Estimated by a model fitted to DFT

1. Pb(111) on Al-ended Nb2AlC(0001) (211 MAX structure): ML-r2SCAN+rVV10 (remark: this method has passed no lab check, and failed one on pairs that react) ideal work of separation 1.59 J/m²